Approximate values: calculated results with some random noise added.

In the approximate r2SCAN meta-GGA description of Be on Ga's site next to Cl on O's site in beta-Ga2O3 (C2/m), the minimum computed energy of the pair at 3.55 Å relative to the pair at its shortest separation (total charge 0) is 1.06 eV.
If you need the minimum computed energy of the pair at 4.37 Å relative to the pair at its shortest separation (total charge +1) for S$_\text{N}$-Y$_\text{Al}$ in w-AlN, approximate r2SCAN meta-GGA gives -0.1 eV.
What does approximate r2SCAN meta-GGA give for the minimum computed energy of the pair at 3.89 Å relative to the pair at its shortest separation (total charge 0) of C on Si's site next to Hf on Si's site in β-Si3N4 (P63/m)? 0.91 eV.
This section concerns Si$_\text{C}$-Si$_\text{C}$ in cubic diamond (C), whose minimum computed energy of the pair at 2.95 Å relative to the pair at its shortest separation (total charge 0) in approximate r2SCAN meta-GGA is about -3.01 eV.
Result for B$_\text{Si}$-Ga$_\text{Si}$ in zinc-blende SiGe (alloy with ordered site occupancy) (remark: B_Si–Ga_Si(-2) can rearrange into a lower defect), approximate r2SCAN meta-GGA level, minimum computed energy of the pair at 5.55 Å relative to the pair at its shortest separation (total charge -2): about -0.10 eV.
Approximate r2SCAN meta-GGA | F$_\text{O}$-Hf$_\text{Zr}$ in monoclinic ZrO$_2$ (P2$_1$/c, #14) | minimum computed energy of the pair at 4.31 Å relative to the pair at its shortest separation (total charge +1) | 0.00 eV
According to approximate r2SCAN meta-GGA, the minimum computed energy of the pair at 5.68 Å relative to the pair at its shortest separation (total charge +1) for Bi$_\text{Ge}$-Sn$_\text{Ge}$ in Ge-I equals about -0.17 eV.
What does approximate r2SCAN meta-GGA give for the minimum computed energy of the pair at 3.63 Å relative to the pair at its shortest separation (total charge -1) of N$_\text{O}$-Si$_\text{Ge}$ in quartz-type GeO$_2$? -0.40 eV.
For a system consisting of C$_\text{O}$-Ti$_\text{Hf}$ in monoclinic HfZrO$_4$ (Pc, #7, alloy with ordered site occupancy), the approximate r2SCAN meta-GGA minimum computed energy of the pair at 4.17 Å relative to the pair at its shortest separation (total charge -2) is 0.7 eV.
For a system consisting of F$_\text{O}$-F$_\text{O}$ in bixbyite In$_2$O$_3$ (Ia-3, #206), the approximate r2SCAN meta-GGA minimum computed energy of the pair at 4.64 Å relative to the pair at its shortest separation (total charge +2) is -0.15 eV.
Within approximate r2SCAN meta-GGA, the minimum computed energy of the pair at 2.95 Å relative to the pair at its shortest separation (total charge +1) for As on C's site next to Ge on C's site in C (Fd-3m) comes to about -1.99 eV.
We report the approximate r2SCAN meta-GGA minimum computed energy of the pair at 5.45 Å relative to the pair at its shortest separation (total charge +1) for Ge$_\text{Si}$-P$_\text{Si}$ in diamond cubic Si as 0.02 eV.
For Cl$_\text{O}$-Ga$_\text{Al}$ in α-Al$_2$O$_3$ (R-3c, #167), the minimum computed energy of the pair at 3.22 Å relative to the pair at its shortest separation (total charge +1) at the approximate r2SCAN meta-GGA level of theory is about -0.10 eV.
Our approximate r2SCAN meta-GGA estimate of the minimum computed energy of the pair at 3.64 Å relative to the pair at its shortest separation (total charge 0) for F$_\text{O}$-Li$_\text{Mg}$ in B1 MgO is 0.5 eV.
For Ca on Zr's site next to N on O's site in monoclinic ZrO2 (P21/c), the minimum computed energy of the pair at 4.63 Å relative to the pair at its shortest separation (total charge -3) at the approximate r2SCAN meta-GGA level of theory is -0.39 eV.
